These notes report only estimates from a machine-learned model of what the named methods would give, not calculations or measurements. Some random noise has been added.

Based on ML-HSE06, the defect-pair binding energy (all species neutral, positive for attraction) for a complex of Bi at a site normally held by Si and Na occupying one Ge site at nearest-neighbour separation in SiGe, ordered as zinc blende (the real alloy is random) is estimated at 2.5 eV.
Our ML-HSE06 estimate of the pairing energy (isolated neutral defects minus neutral pair, positive if bound) for the Co_Ge substitutional defect with substitutional Cu on the Si site as its nearest neighbour in SiGe, ordered as zinc blende (the real alloy is random) is about 0.1 eV.
The table lists the ML-HSE06 defect-defect binding energy for a pair of adjacent defects in fluorite CeO2 comprising the H_O substitutional defect and Te occupying one O site (remark: all defects neutral) as about 0.5 eV.
This section concerns a film of Tl(0001) on MoB2(01-12) (rhombohedral MoB2 structure) with O at 1.50 monolayer coverage at the interface (remark: this method has passed no lab check, and failed one on pairs that react), whose relaxed work of adhesion in ML-r2SCAN+rVV10 is about 1.6 J/m2.
